Predictions of a model fitted to DFT for possibly hypothetical materials.

Formula  Theory  Remark  Result
junction between β-Ga<sub>2</sub>O<sub>3</sub> and β-AlSc<sub>0.25</sub>Lu<sub>0.75</sub>O<sub>3</sub> on a (−201) β-Al<sub>0.25</sub>In<sub>0.25</sub>Ga<sub>1.5</sub>O<sub>3</sub> substrate  an ML model of a dielectric-dependent hybrid+SOC  this method failed a lab check  conduction band offset E<sub>c</sub>(β-AlSc<sub>0.25</sub>Lu<sub>0.75</sub>O<sub>3</sub>) − E<sub>c</sub>(β-Ga<sub>2</sub>O<sub>3</sub>) 2.10 eV
junction between Y<sub>0.5</sub>Bi<sub>0.5</sub>ScO<sub>3</sub> and KNb<sub>0.25</sub>Sb<sub>0.75</sub>O<sub>3</sub> on a (001) KTa<sub>0.75</sub>Nb<sub>0.25</sub>O<sub>3</sub> substrate  an ML model of a dielectric-dependent hybrid+SOC  this method failed a lab check  conduction band offset E<sub>c</sub>(KNb<sub>0.25</sub>Sb<sub>0.75</sub>O<sub>3</sub>) − E<sub>c</sub>(Y<sub>0.5</sub>Bi<sub>0.5</sub>ScO<sub>3</sub>) -2.59 eV
junction between La<sub>0.5</sub>Bi<sub>0.5</sub>Sc<sub>0.5</sub>Y<sub>0.5</sub>O<sub>3</sub> and sodium antimonate on a (001) KNbO<sub>3</sub> substrate  an ML model of a dielectric-dependent hybrid+SOC  this method failed a lab check  conduction band offset E<sub>c</sub>(NaSbO<sub>3</sub>) − E<sub>c</sub>(La<sub>0.5</sub>Bi<sub>0.5</sub>Sc<sub>0.5</sub>Y<sub>0.5</sub>O<sub>3</sub>) -2.58 eV
junction between β-Al<sub>0.75</sub>In<sub>0.5</sub>Ga<sub>0.75</sub>O<sub>3</sub> and β-(Al<sub>0.25</sub>Ga<sub>0.75</sub>)<sub>2</sub>O<sub>3</sub> on a (001) β-Al<sub>0.75</sub>In<sub>0.5</sub>Ga<sub>0.75</sub>O<sub>3</sub> substrate  an ML model of a dielectric-dependent hybrid+SOC  this method failed a lab check  conduction band offset E<sub>c</sub>(β-Al<sub>0.5</sub>Ga<sub>1.5</sub>O<sub>3</sub>) − E<sub>c</sub>(β-Al<sub>0.75</sub>In<sub>0.5</sub>Ga<sub>0.75</sub>O<sub>3</sub>) 0.20 eV
β-Sc0.75Ga1.25O3/β-Al0.25In0.25Ga1.5O3 on β-Ga2O3(010)  an ML model of a dielectric-dependent hybrid+SOC  this method failed a lab check  conduction band offset E<sub>c</sub>(β-Al<sub>0.25</sub>In<sub>0.25</sub>Ga<sub>1.5</sub>O<sub>3</sub>) − E<sub>c</sub>(β-Sc<sub>0.75</sub>Ga<sub>1.25</sub>O<sub>3</sub>) -0.84 eV
K0.5Ag0.5Nb0.5Sb0.5O3/SrHfO3 on SrTiO3(001)  an ML model of a dielectric-dependent hybrid+SOC  this method failed a lab check  conduction band offset E<sub>c</sub>(SrHfO<sub>3</sub>) − E<sub>c</sub>(K<sub>0.5</sub>Ag<sub>0.5</sub>Nb<sub>0.5</sub>Sb<sub>0.5</sub>O<sub>3</sub>) 1.88 eV
junction between SrSn<sub>0.75</sub>Ge<sub>0.25</sub>O<sub>3</sub> and La<sub>0.5</sub>Y<sub>0.5</sub>Al<sub>0.5</sub>Sc<sub>0.5</sub>O<sub>3</sub> on a (001) PbSn<sub>0.5</sub>Ti<sub>0.5</sub>O<sub>3</sub> substrate  an ML model of a dielectric-dependent hybrid+SOC  this method failed a lab check  conduction band offset E<sub>c</sub>(La<sub>0.5</sub>Y<sub>0.5</sub>Al<sub>0.5</sub>Sc<sub>0.5</sub>O<sub>3</sub>) − E<sub>c</sub>(SrSn<sub>0.75</sub>Ge<sub>0.25</sub>O<sub>3</sub>) 3.01 eV
AgNbO3/KTaO3 on Ba0.5Pb0.5TiO3(001)  an ML model of a dielectric-dependent hybrid+SOC  this method failed a lab check  conduction band offset E<sub>c</sub>(KTaO<sub>3</sub>) − E<sub>c</sub>(AgNbO<sub>3</sub>) 0.64 eV
junction between β-Al<sub>0.25</sub>In<sub>0.5</sub>Ga<sub>1.25</sub>O<sub>3</sub> and β-(In<sub>0.125</sub>Ga<sub>0.875</sub>)<sub>2</sub>O<sub>3</sub> on a (001) β-Ga<sub>2</sub>O<sub>3</sub> substrate  an ML model of a dielectric-dependent hybrid+SOC  this method failed a lab check  conduction band offset E<sub>c</sub>(β-In<sub>0.25</sub>Ga<sub>1.75</sub>O<sub>3</sub>) − E<sub>c</sub>(β-Al<sub>0.25</sub>In<sub>0.5</sub>Ga<sub>1.25</sub>O<sub>3</sub>) 0.04 eV
β-AlIn0.5Ga0.5O3/β-Al1.25In0.5Ga0.25O3 on β-Al1.5Ga0.5O3(−201)  an ML model of a dielectric-dependent hybrid+SOC  this method failed a lab check  conduction band offset E<sub>c</sub>(β-Al<sub>1.25</sub>In<sub>0.5</sub>Ga<sub>0.25</sub>O<sub>3</sub>) − E<sub>c</sub>(β-AlIn<sub>0.5</sub>Ga<sub>0.5</sub>O<sub>3</sub>) 0.37 eV
junction between AgNb<sub>0.75</sub>Sb<sub>0.25</sub>O<sub>3</sub> and strontium stannate on a (001) SrTiO<sub>3</sub> substrate  an ML model of a dielectric-dependent hybrid+SOC  this method failed a lab check  conduction band offset E<sub>c</sub>(SrSnO<sub>3</sub>) − E<sub>c</sub>(AgNb<sub>0.75</sub>Sb<sub>0.25</sub>O<sub>3</sub>) 0.95 eV
junction between Ba<sub>0.5</sub>Pb<sub>0.5</sub>Hf<sub>0.25</sub>Sn<sub>0.75</sub>O<sub>3</sub> and strontium hafnate on a (001) KNbO<sub>3</sub> substrate  an ML model of a dielectric-dependent hybrid+SOC  this method failed a lab check  conduction band offset E<sub>c</sub>(SrHfO<sub>3</sub>) − E<sub>c</sub>(Ba<sub>0.5</sub>Pb<sub>0.5</sub>Hf<sub>0.25</sub>Sn<sub>0.75</sub>O<sub>3</sub>) 1.65 eV
junction between CaHf<sub>0.25</sub>Ti<sub>0.75</sub>O<sub>3</sub> and CaHf<sub>0.25</sub>Sn<sub>0.75</sub>O<sub>3</sub> on a (001) SrTiO<sub>3</sub> substrate  an ML model of a dielectric-dependent hybrid+SOC  this method failed a lab check  conduction band offset E<sub>c</sub>(CaHf<sub>0.25</sub>Sn<sub>0.75</sub>O<sub>3</sub>) − E<sub>c</sub>(CaHf<sub>0.25</sub>Ti<sub>0.75</sub>O<sub>3</sub>) 1.17 eV
junction between LaAl<sub>0.25</sub>Sc<sub>0.75</sub>O<sub>3</sub> and lead metastannate on a (001) Ba<sub>0.5</sub>Sr<sub>0.5</sub>TiO<sub>3</sub> substrate  an ML model of a dielectric-dependent hybrid+SOC  this method failed a lab check  conduction band offset E<sub>c</sub>(PbSnO<sub>3</sub>) − E<sub>c</sub>(LaAl<sub>0.25</sub>Sc<sub>0.75</sub>O<sub>3</sub>) -2.67 eV
junction between K<sub>0.5</sub>Ag<sub>0.5</sub>NbO<sub>3</sub> and SrZr<sub>0.25</sub>Ti<sub>0.75</sub>O<sub>3</sub> on a (001) CaZr<sub>0.5</sub>Sn<sub>0.5</sub>O<sub>3</sub> substrate  an ML model of a dielectric-dependent hybrid+SOC  this method failed a lab check  conduction band offset E<sub>c</sub>(SrZr<sub>0.25</sub>Ti<sub>0.75</sub>O<sub>3</sub>) − E<sub>c</sub>(K<sub>0.5</sub>Ag<sub>0.5</sub>NbO<sub>3</sub>) 0.61 eV
NaTaO3/SrTiO3 on KTaO3(001)  an ML model of a dielectric-dependent hybrid+SOC  this method failed a lab check  conduction band offset E<sub>c</sub>(SrTiO<sub>3</sub>) − E<sub>c</sub>(NaTaO<sub>3</sub>) -0.28 eV
junction between BaZr<sub>0.25</sub>Ti<sub>0.75</sub>O<sub>3</sub> and Ca<sub>0.5</sub>Pb<sub>0.5</sub>ZrO<sub>3</sub> on a (001) LaScO<sub>3</sub> substrate  an ML model of a dielectric-dependent hybrid+SOC  this method failed a lab check  conduction band offset E<sub>c</sub>(Ca<sub>0.5</sub>Pb<sub>0.5</sub>ZrO<sub>3</sub>) − E<sub>c</sub>(BaZr<sub>0.25</sub>Ti<sub>0.75</sub>O<sub>3</sub>) 1.91 eV
K0.5Na0.5Nb0.5Sb0.5O3/CaSnO3 on KTa0.75Nb0.25O3(001)  an ML model of a dielectric-dependent hybrid+SOC  this method failed a lab check  conduction band offset E<sub>c</sub>(CaSnO<sub>3</sub>) − E<sub>c</sub>(K<sub>0.5</sub>Na<sub>0.5</sub>Nb<sub>0.5</sub>Sb<sub>0.5</sub>O<sub>3</sub>) -0.07 eV
SrTiO3/Sr0.5Ca0.5Zr0.75Ti0.25O3 on SrTiO3(001)  an ML model of a dielectric-dependent hybrid+SOC  this method failed a lab check  conduction band offset E<sub>c</sub>(Sr<sub>0.5</sub>Ca<sub>0.5</sub>Zr<sub>0.75</sub>Ti<sub>0.25</sub>O<sub>3</sub>) − E<sub>c</sub>(SrTiO<sub>3</sub>) 0.81 eV
junction between β-(In<sub>0.125</sub>Ga<sub>0.875</sub>)<sub>2</sub>O<sub>3</sub> and β-(Al<sub>0.75</sub>In<sub>0.25</sub>)<sub>2</sub>O<sub>3</sub> on a (010) β-Al<sub>0.25</sub>Ga<sub>1.75</sub>O<sub>3</sub> substrate  an ML model of a dielectric-dependent hybrid+SOC  this method failed a lab check  conduction band offset E<sub>c</sub>(β-Al<sub>1.5</sub>In<sub>0.5</sub>O<sub>3</sub>) − E<sub>c</sub>(β-In<sub>0.25</sub>Ga<sub>1.75</sub>O<sub>3</sub>) 1.05 eV
junction between β-Al<sub>0.75</sub>In<sub>0.5</sub>Ga<sub>0.75</sub>O<sub>3</sub> and β-(Al<sub>0.125</sub>Ga<sub>0.875</sub>)<sub>2</sub>O<sub>3</sub> on a (010) β-In<sub>0.25</sub>Ga<sub>1.75</sub>O<sub>3</sub> substrate  an ML model of a dielectric-dependent hybrid+SOC  this method failed a lab check  conduction band offset E<sub>c</sub>(β-Al<sub>0.25</sub>Ga<sub>1.75</sub>O<sub>3</sub>) − E<sub>c</sub>(β-Al<sub>0.75</sub>In<sub>0.5</sub>Ga<sub>0.75</sub>O<sub>3</sub>) 0.18 eV
junction between LaGa<sub>0.75</sub>In<sub>0.25</sub>O<sub>3</sub> and Sr<sub>0.5</sub>Pb<sub>0.5</sub>TiO<sub>3</sub> on a (001) NdGaO<sub>3</sub> substrate  an ML model of a dielectric-dependent hybrid+SOC  this method failed a lab check  conduction band offset E<sub>c</sub>(Sr<sub>0.5</sub>Pb<sub>0.5</sub>TiO<sub>3</sub>) − E<sub>c</sub>(LaGa<sub>0.75</sub>In<sub>0.25</sub>O<sub>3</sub>) -2.03 eV
junction between β-Al<sub>1.25</sub>In<sub>0.25</sub>Ga<sub>0.5</sub>O<sub>3</sub> and β-Al<sub>0.75</sub>In<sub>0.5</sub>Ga<sub>0.75</sub>O<sub>3</sub> on a (−201) β-Al<sub>1.25</sub>In<sub>0.5</sub>Ga<sub>0.25</sub>O<sub>3</sub> substrate  an ML model of a dielectric-dependent hybrid+SOC  this method failed a lab check  conduction band offset E<sub>c</sub>(β-Al<sub>0.75</sub>In<sub>0.5</sub>Ga<sub>0.75</sub>O<sub>3</sub>) − E<sub>c</sub>(β-Al<sub>1.25</sub>In<sub>0.25</sub>Ga<sub>0.5</sub>O<sub>3</sub>) -0.49 eV
junction between strontium hafnate and calcium stannate on a (001) LaScO<sub>3</sub> substrate  an ML model of a dielectric-dependent hybrid+SOC  this method failed a lab check  conduction band offset E<sub>c</sub>(CaSnO<sub>3</sub>) − E<sub>c</sub>(SrHfO<sub>3</sub>) -2.06 eV
Ba0.5Pb0.5SnO3/Sr0.5Pb0.5TiO3 on AgTaO3(001)  an ML model of a dielectric-dependent hybrid+SOC  this method failed a lab check  conduction band offset E<sub>c</sub>(Sr<sub>0.5</sub>Pb<sub>0.5</sub>TiO<sub>3</sub>) − E<sub>c</sub>(Ba<sub>0.5</sub>Pb<sub>0.5</sub>SnO<sub>3</sub>) 0.26 eV
junction between Sr<sub>0.5</sub>Ca<sub>0.5</sub>SnO<sub>3</sub> and Ca<sub>0.5</sub>Pb<sub>0.5</sub>SnO<sub>3</sub> on a (001) BiSc<sub>0.25</sub>In<sub>0.75</sub>O<sub>3</sub> substrate  an ML model of a dielectric-dependent hybrid+SOC  this method failed a lab check  conduction band offset E<sub>c</sub>(Ca<sub>0.5</sub>Pb<sub>0.5</sub>SnO<sub>3</sub>) − E<sub>c</sub>(Sr<sub>0.5</sub>Ca<sub>0.5</sub>SnO<sub>3</sub>) 0.17 eV
PbHfO3/Sr0.5Pb0.5Hf0.5Ti0.5O3 on SrGeO3(001)  an ML model of a dielectric-dependent hybrid+SOC  this method failed a lab check  conduction band offset E<sub>c</sub>(Sr<sub>0.5</sub>Pb<sub>0.5</sub>Hf<sub>0.5</sub>Ti<sub>0.5</sub>O<sub>3</sub>) − E<sub>c</sub>(PbHfO<sub>3</sub>) 0.32 eV
PbTiO3/YGaO3 on Na0.5Ag0.5NbO3(001)  an ML model of a dielectric-dependent hybrid+SOC  this method failed a lab check  conduction band offset E<sub>c</sub>(YGaO<sub>3</sub>) − E<sub>c</sub>(PbTiO<sub>3</sub>) 2.25 eV
junction between β-(Al<sub>0.75</sub>Ga<sub>0.25</sub>)<sub>2</sub>O<sub>3</sub> and β-Ga<sub>2</sub>O<sub>3</sub> on a (010) β-Al<sub>1.25</sub>Ga<sub>0.75</sub>O<sub>3</sub> substrate  an ML model of a dielectric-dependent hybrid+SOC  this method failed a lab check  conduction band offset E<sub>c</sub>(β-Ga<sub>2</sub>O<sub>3</sub>) − E<sub>c</sub>(β-Al<sub>1.5</sub>Ga<sub>0.5</sub>O<sub>3</sub>) -1.59 eV
junction between β-Al<sub>1.25</sub>In<sub>0.5</sub>Ga<sub>0.25</sub>O<sub>3</sub> and β-(Al<sub>0.625</sub>Ga<sub>0.375</sub>)<sub>2</sub>O<sub>3</sub> on a (001) β-AlIn<sub>0.25</sub>Ga<sub>0.75</sub>O<sub>3</sub> substrate  an ML model of a dielectric-dependent hybrid+SOC  this method failed a lab check  conduction band offset E<sub>c</sub>(β-Al<sub>1.25</sub>Ga<sub>0.75</sub>O<sub>3</sub>) − E<sub>c</sub>(β-Al<sub>1.25</sub>In<sub>0.5</sub>Ga<sub>0.25</sub>O<sub>3</sub>) 0.68 eV
junction between β-(Al<sub>0.625</sub>Ga<sub>0.375</sub>)<sub>2</sub>O<sub>3</sub> and β-Al<sub>0.25</sub>In<sub>0.5</sub>Ga<sub>1.25</sub>O<sub>3</sub> on a (001) β-In<sub>0.5</sub>Ga<sub>1.5</sub>O<sub>3</sub> substrate  an ML model of a dielectric-dependent hybrid+SOC  this method failed a lab check  conduction band offset E<sub>c</sub>(β-Al<sub>0.25</sub>In<sub>0.5</sub>Ga<sub>1.25</sub>O<sub>3</sub>) − E<sub>c</sub>(β-Al<sub>1.25</sub>Ga<sub>0.75</sub>O<sub>3</sub>) -1.03 eV
junction between β-(Al<sub>0.75</sub>In<sub>0.25</sub>)<sub>2</sub>O<sub>3</sub> and β-AlIn<sub>0.25</sub>Ga<sub>0.75</sub>O<sub>3</sub> on a (001) β-Al<sub>0.75</sub>In<sub>0.5</sub>Ga<sub>0.75</sub>O<sub>3</sub> substrate  an ML model of a dielectric-dependent hybrid+SOC  this method failed a lab check  conduction band offset E<sub>c</sub>(β-AlIn<sub>0.25</sub>Ga<sub>0.75</sub>O<sub>3</sub>) − E<sub>c</sub>(β-Al<sub>1.5</sub>In<sub>0.5</sub>O<sub>3</sub>) -0.30 eV